Calculated results with some random noise added

approximate HSE predicts that In on Hf's site next to interstitial Cu in monoclinic HfO2 [P21/c] has a binding energy (positive if they attract) (In_Hf(-1) + Cu_i(+2) → In_Hf–Cu_i(+1)) of 0.55 eV.